## TiVO4 (I41md)
ML-r2SCAN+U results
mean linear thermal expansion at 300 K: 9 ppm/K

## NaPtIr2O6 (Cmmm)
ML-r2SCAN meta-GGA results
mean linear thermal expansion at 300 K: 6 ppm/K

## YCsO2 (P63/mmc)
ML-r2SCAN meta-GGA results
mean linear thermal expansion at 300 K: 12 ppm/K

## Ga7C3N3 (P63mc)
ML-r2SCAN meta-GGA results
mean linear thermal expansion at 300 K: 5 ppm/K

## Fe4Co3PtSi16 (P4/mmm)
ML-r2SCAN, quasi-harmonic to first order results
mean linear thermal expansion at 300 K by r2SCAN: 8 10⁻⁶/K

## CuNiTe3 (P3212)
ML-r2SCAN, quasi-harmonic to first order results
mean linear thermal expansion at 300 K by r2SCAN: 15 10⁻⁶/K

## Ni4Al3 (P4/nmm)
ML-r2SCAN, quasi-harmonic to first order results
mean linear thermal expansion at 300 K by r2SCAN: 11 10⁻⁶/K

## AcAl3O6 (P-1)
ML-r2SCAN meta-GGA results
mean linear thermal expansion at 300 K: 5 ppm/K

## MnCoZn2 (Pmc21)
ML-r2SCAN, quasi-harmonic to first order results
mean linear thermal expansion at 300 K by r2SCAN: 15 10⁻⁶/K

## Nb16C15N5 (Pmmn)
ML-r2SCAN, quasi-harmonic to first order results
mean linear thermal expansion at 300 K by r2SCAN: 6 10⁻⁶/K

## Y3As (P42/n)
ML-r2SCAN, quasi-harmonic to first order results
mean linear thermal expansion at 300 K by r2SCAN: 11 10⁻⁶/K

## SnSi (F-43m)
ML-r2SCAN meta-GGA results
mean linear thermal expansion at 300 K: 5 ppm/K

## Ti6Cr2MoP3N6 (P4/nmm)
ML-r2SCAN meta-GGA results
mean linear thermal expansion at 300 K: 8 ppm/K

## Pb3Y2Cu2PtO10 (C2/m)
ML-r2SCAN meta-GGA results
mean linear thermal expansion at 300 K: 9 ppm/K

## CoNiIr3Rh3 (P-62m)
ML-r2SCAN meta-GGA results
mean linear thermal expansion at 300 K: 9 ppm/K

## Ni3Ga2Te2 (R-3m)
ML-r2SCAN, quasi-harmonic to first order results
mean linear thermal expansion at 300 K by r2SCAN: 17 10⁻⁶/K

## HfTi8Sn4Rh9Au (Cm)
ML-r2SCAN meta-GGA results
mean linear thermal expansion at 300 K: 8 ppm/K

## RbLiCdS2 (I-4m2)
ML-r2SCAN+rVV10, quasi-harmonic to first order results
mean linear thermal expansion at 300 K by r2SCAN: 23 10⁻⁶/K

## Pd2SeS (Cmm2)
ML-r2SCAN meta-GGA results
mean linear thermal expansion at 300 K: 6 ppm/K

## BAl2V3O12 (C2)
ML-r2SCAN, quasi-harmonic to first order results
mean linear thermal expansion at 300 K by r2SCAN: 12 10⁻⁶/K

## La9HfIn3Co2 (I-4m2)
ML-r2SCAN, quasi-harmonic to first order results
mean linear thermal expansion at 300 K by r2SCAN: 11 10⁻⁶/K

## TiNb2C2 (P-3m1)
ML-r2SCAN, quasi-harmonic to first order results
mean linear thermal expansion at 300 K by r2SCAN: 5 10⁻⁶/K

## Hf2Sn (I4/mcm)
ML-r2SCAN meta-GGA results
mean linear thermal expansion at 300 K: 8 ppm/K

## Mn4TlSb6S2 (Pmmm)
ML-r2SCAN, quasi-harmonic to first order results
mean linear thermal expansion at 300 K by r2SCAN: 19 10⁻⁶/K